## Mo5W3Se14S2 (Cc, monoclinic)
ML-r2SCAN+rVV10 results
electron effective mass along c: 1.39 mₑ

## Rb2CaYbBi2 (P-4m2, tetragonal)
ML-r2SCAN+rVV10 results
electron effective mass along c: 0.43 mₑ

## LiSiGeN3 (Pc, monoclinic)
ML-r²SCAN results
electron effective mass along c: 0.41 mₑ

## BeB2O4 (Pmn21)
ML-r²SCAN results
electron effective mass along c: 0.67 mₑ

## KUTaO6 (Imma, orthorhombic)
ML-r²SCAN results
electron effective mass along c: 20.2 mₑ

## GeO(SeO3) (Pnma)
ML-r²SCAN results
electron effective mass along c: 0.84 mₑ

## Rb2(BrO3)Cl (Pnma)
ML-r²SCAN results
electron effective mass along c: 7.7 mₑ

## SrNaF4 (P2_1/m, monoclinic)
ML-r²SCAN results
electron effective mass along c: 9.0 mₑ

## LiSr4Ga2B8O18Br3 (P4_2nm, tetragonal)
ML-r²SCAN results
electron effective mass along c: 0.55 mₑ

## Pd5P8S2 (P2_1/c, monoclinic)
ML-r2SCAN+rVV10 results
electron effective mass along c: 0.38 mₑ

## PZrNbO6 (P42nm)
ML-r²SCAN results
electron effective mass along c: 3.2 mₑ

## NaGe3SbTe5 (R3m, rhombohedral)
ML-r2SCAN+rVV10 results
electron effective mass along c: 0.71 mₑ

## GdPuO5 (Immm, orthorhombic)
ML-r²SCAN results
electron effective mass along c: 4.3 mₑ

## RbP4O6(N3) (P6/mmm, hexagonal)
ML-r²SCAN results
electron effective mass along c: 0.57 mₑ

## C10H6Br4Cl2ZnN2 (P-4b2, tetragonal)
ML-r2SCAN+rVV10 results
electron effective mass along c: 4.3 mₑ

## Pb3ZrO5 (Pca2_1, orthorhombic)
ML-r²SCAN results
electron effective mass along c: 0.55 mₑ

## CaPt(BO3)2 (R-3, rhombohedral)
ML-r²SCAN results
electron effective mass along c: 4.8 mₑ

## K2NaCa2Cd2Hg2Cl11 (Cc, monoclinic)
ML-r2SCAN+rVV10 results
electron effective mass along c: 1.08 mₑ

## TlSiF5 (Imm2, orthorhombic)
ML-r²SCAN results
electron effective mass along c: 0.88 mₑ

## Sr2InSbSe5 (Cmc21)
ML-r2SCAN+rVV10 results
electron effective mass along c: 0.30 mₑ

## Sr2ScO3Br (P4/nmm, tetragonal)
ML-r²SCAN results
electron effective mass along c: 1.20 mₑ

## Cs2SnBr2F4 (I4/mmm)
ML-r²SCAN results
electron effective mass along c: 0.45 mₑ

## AgNbWO6 (Ima2, orthorhombic)
ML-r²SCAN results
electron effective mass along c: 2.03 mₑ

## La2Hf2O5S2 (I4/mmm)
ML-r²SCAN results
electron effective mass along c: 3.3 mₑ

## ZnGeMoO6 (P-31c, trigonal)
ML-r²SCAN results
electron effective mass along c: 2.46 mₑ

## Y3Sc6TeRuO15 (Pc, monoclinic)
ML-r²SCAN results
electron effective mass along c: 8.2 mₑ

## Ra2BeN2 (I4/mmm)
ML-r²SCAN results
electron effective mass along c: 0.37 mₑ

## SrK2HfF8 (Pmmm, orthorhombic)
ML-r²SCAN results
electron effective mass along c: 2.70 mₑ

## Rb2GaSbSe5 (Cmc2_1, orthorhombic)
ML-r2SCAN+rVV10 results
electron effective mass along c: 0.66 mₑ

## antimony pentafluoride (SbF5) (P6_3/mmc, hexagonal)
ML-r2SCAN+rVV10 results
electron effective mass along c: 0.74 mₑ

## Zn3RuS4 (P4122)
ML-r²SCAN results
electron effective mass along c: 2.05 mₑ

## Ca24Mg7SnO32 (Fmmm, orthorhombic)
ML-r²SCAN results
electron effective mass along c: 0.94 mₑ